Predictions of a model fitted to DFT:

1. Al<sub>5</sub>MnCu (space group C2/c): ML-DFT (r2SCAN) states at the Fermi level 0.320 per eV per atom
2. AlAgRhMg (space group F-43m): ML-DFT (r2SCAN) states at the Fermi level 0.391 per eV per atom
3. GaAgSr<sub>6</sub> (space group I4/mmm): ML-DFT (r2SCAN) states at the Fermi level 0.81 per eV per atom
4. SnMnTiGe2 (space group I-4m2): ML-DFT (r2SCAN) states at the Fermi level 0.440 per eV per atom